Machine-learning estimates (not simulated directly):

We ran ML-r2SCAN+rVV10 with HSE06 band edges on rhombohedral Bi2Te3(0001) grown on rhombohedral ZnPtF6(01-12), fit 2 and found that its valence band offset of Bi2Te3 with respect to ZnPtF6 is 3.8 eV.

We ran ML-r2SCAN+rVV10 with HSE06 band edges on rhombohedral AlF3(10-14) grown on cubic InP(111)A, fit 2 and found that its valence band offset of AlF3 with respect to InP is -6.8 eV.

We ran ML-r2SCAN+rVV10 with HSE06 band edges on cubic In2O3(100) grown on cubic Ar(100) and found that its valence band offset of In2O3 with respect to Ar is 4.0 eV.

We ran ML-r2SCAN+rVV10 with HSE06 band edges on cubic CdS(100) grown on cubic Li2AgSb(100) and found that its valence band offset of CdS with respect to Li2AgSb is -2.6 eV.

When R-3m NiCl2(0001) on P-3m1 HfS2(0001) is calculated with ML-r2SCAN+rVV10 with HSE06 band edges, the valence band offset of NiCl2 with respect to HfS2 is -1.3 eV.

We ran ML-r2SCAN+rVV10 with HSE06 band edges on Fm-3m MnSe(100) on Fd-3m Ge(110), fit 3 and found that its valence band offset of MnSe with respect to Ge is -1.0 eV.

When hexagonal CdS(10-10) grown on monoclinic As2Se3(010) is calculated with ML-r2SCAN+rVV10 with HSE06 band edges, the valence band offset of CdS with respect to As2Se3 is -0.5 eV.

When palmierite-type Sr3V2O8(01-12) grown on orthorhombic Ba2ZnSb2(110) is calculated with ML-r2SCAN+rVV10 with HSE06 band edges, the valence band offset of Sr3V2O8 with respect to Ba2ZnSb2 is -4.6 eV.

We ran ML-r2SCAN+rVV10 with HSE06 band edges on cubic C(111) grown on SiC(110) [F-43m] and found that its valence band offset of C with respect to SiC is 0.6 eV.

We ran ML-r2SCAN+rVV10 with HSE06 band edges on rock-salt CdO(100) grown on hexagonal BN(0001), fit 2 and found that its valence band offset of CdO with respect to BN is 1.1 eV.

We ran ML-r2SCAN+rVV10 with HSE06 band edges on cubic PbTe(111) grown on rock-salt MgO(100) and found that its valence band offset of PbTe with respect to MgO is 2.4 eV.

When half-Heusler HoAuSn(100) grown on trigonal SiO2(10-11), fit 2 is calculated with ML-r2SCAN+rVV10 with HSE06 band edges (remark: 4f levels left out), the valence band offset of HoAuSn with respect to SiO2 is 5.2 eV.

When orthorhombic SrSi6N8(100) grown on trigonal HfS2(0001) is calculated with ML-r2SCAN+rVV10 with HSE06 band edges, the valence band offset of SrSi6N8 with respect to HfS2 is -0.8 eV.

When P63/mmc InSe(0001) on I-42d CuGaSe2(101) is calculated with ML-r2SCAN+rVV10 with HSE06 band edges, the valence band offset of InSe with respect to CuGaSe2 is -0.3 eV.

When tetragonal InGaSb2(100) [zincblende (110)] grown on orthorhombic AlGaN2(010) [wurtzite (10-10)] is calculated with ML-r2SCAN+rVV10 with HSE06 band edges, the valence band offset of InGaSb2 with respect to AlGaN2 is 2.3 eV.

We ran ML-r2SCAN+rVV10 with HSE06 band edges on orthorhombic LiC(011) grown on orthorhombic FeSe2(010) and found that its valence band offset of LiC with respect to FeSe2 is -2.1 eV.

We ran ML-r2SCAN+rVV10 with HSE06 band edges on trigonal Te(10-10) grown on monoclinic ZnSiO3(110) and found that its valence band offset of Te with respect to ZnSiO3 is 3.8 eV.

We ran ML-r2SCAN+rVV10 with HSE06 band edges on pyroxene-type BiGaO3(100) grown on orthorhombic antiperovskite Sr3SiO(010), fit 4 and found that its valence band offset of BiGaO3 with respect to Sr3SiO is -2.8 eV.

When mullite-type Bi2Al4O9(100) grown on tetragonal HfO2(001) is calculated with ML-r2SCAN+rVV10 with HSE06 band edges, the valence band offset of Bi2Al4O9 with respect to HfO2 is 2.4 eV.

When tetragonal SnO(001) grown on SiC(110) [F-43m] is calculated with ML-r2SCAN+rVV10 with HSE06 band edges, the valence band offset of SnO with respect to SiC is 1.3 eV.

We ran ML-r2SCAN+rVV10 with HSE06 band edges on antifluorite Na2Te(110) grown on trigonal BaZnO2(10-10) and found that its valence band offset of Na2Te with respect to BaZnO2 is 1.1 eV.

We ran ML-r2SCAN+rVV10 with HSE06 band edges on trirutile MgTa2O6(101) grown on trigonal Rb2PtC2(11-20) and found that its valence band offset of MgTa2O6 with respect to Rb2PtC2 is -3.3 eV.

We ran ML-r2SCAN+rVV10 with HSE06 band edges on orthorhombic InPO4(011) grown on cubic InP(110), fit 3 and found that its valence band offset of InPO4 with respect to InP is -2.4 eV.

We ran ML-r2SCAN+rVV10 with HSE06 band edges on rhombohedral MgTiO3(0001) grown on tetragonal ScVO4(101) and found that its valence band offset of MgTiO3 with respect to ScVO4 is 0.0 eV.

We ran ML-r2SCAN+rVV10 with HSE06 band edges on F-43m GaAs(110) on 6H SiC(0001)B and found that its valence band offset of GaAs with respect to SiC is 1.1 eV.

We ran ML-r2SCAN+rVV10 with HSE06 band edges on cubic CaS(100) grown on orthorhombic Ag2O3(010) and found that its valence band offset of CaS with respect to Ag2O3 is 0.6 eV.

We ran ML-r2SCAN+rVV10 with HSE06 band edges on tetragonal InGaP2(100) [zincblende (110)] grown on rock-salt LiF(100) and found that its valence band offset of InGaP2 with respect to LiF is 5.1 eV.

We ran ML-r2SCAN+rVV10 with HSE06 band edges on cubic BeS(110) grown on tetragonal MgSiAs2(100) and found that its valence band offset of BeS with respect to MgSiAs2 is -1.9 eV.

We ran ML-r2SCAN+rVV10 with HSE06 band edges on cubic LiCl(100) grown on tetragonal BaTiO3(110), fit 2 and found that its valence band offset of LiCl with respect to BaTiO3 is -0.3 eV.

We ran ML-r2SCAN+rVV10 with HSE06 band edges on cubic CdS(110) grown on rhombohedral InGaZnO4(11-20) and found that its valence band offset of CdS with respect to InGaZnO4 is 1.0 eV.

When cubic GaSb(110) grown on tetragonal Cu2HgSiTe4(001) is calculated with ML-r2SCAN+rVV10 with HSE06 band edges, the valence band offset of GaSb with respect to Cu2HgSiTe4 is 0.1 eV.

We ran ML-r2SCAN+rVV10 with HSE06 band edges on trigonal MgCl2(0001) grown on rhombohedral ZnPtF6(01-12) and found that its valence band offset of MgCl2 with respect to ZnPtF6 is 1.1 eV.